Estimates from a network trained on simulations for possibly hypothetical materials:

[ML-r²SCAN] Ag7BiF12 (Cm): formation energy per atom including spin-orbit coupling = -1.40 eV/atom
[ML-r²SCAN] Zn3Ge5 (P-62m): formation energy per atom including spin-orbit coupling = 0.14 eV/atom